Machine-learning estimates, not calculations

HfO2 [Pca21], S on O's site next to Y on Hf's site by ML-HSE06 hybrid DFT -> pairing energy (energy cost of separating the pair) for S$_{\mathrm{O}}^{+2}$ + Y$_{\mathrm{Hf}}^{-1}$ → (S$_{\mathrm{O}}$–Y$_{\mathrm{Hf}}$)$^{+1}$ 0.54 eV
4H-SiC, vanadium substitutional on Si paired with a Zn substitutional on C by ML-predicted HSE06 hybrid DFT -> pairing energy (energy cost of separating the pair) for vanadium$_{\mathrm{Si}}^{+1}$ + Zn$_{\mathrm{C}}^{+1}$ → (vanadium$_{\mathrm{Si}}$–Zn$_{\mathrm{C}}$)$^{+2}$ 0.82 eV
diamond cubic Si [Fd$\bar{3}$m, cubic], Pt-Co pair (Pt$_{\mathrm{Si}}$–Co$_{\mathrm{i}}$) by ML-HSE06 hybrid DFT -> pairing energy (energy cost of separating the pair) for Pt$_{\mathrm{Si}}^{0}$ + Co$_{\mathrm{i}}^{+1}$ → (Pt$_{\mathrm{Si}}$–Co$_{\mathrm{i}}$)$^{+1}$ 0.63 eV